Estimates, from a fitted model

Columns: ML-estimated fundamental band gap [electronvolts]; ML-estimated hardness [GPa]; ML-estimated thermal conductivity [W/m·K]
ErAs$_{2}$BiO$_{8}$: 3.74 5.3 2.15
Cd0.8Ca0.2SF0.06: 2.61 1.6 1.66
ScRbTe2 (R-3m): 1.71 1.5 1.55
CsLi2TeS6: 2.23 1.7 0.78
NiK$_{2}$Se$_{8}$: 1.31 1.1 0.88
Si0.96Ge0.04O2: 8.28 11 4.91
Cs2Cd0.21Hg5.79S7: 1.64 0.8 0.474
LiEr2Br5: 1.24 1.3 1.00